# Learned estimates of DFT results for real and hypothetical materials

ML-r²SCAN gives the (010) surface of Ca2SrIn2O6 (C2/c) an E_vac − E_VBM of 4.77 eV.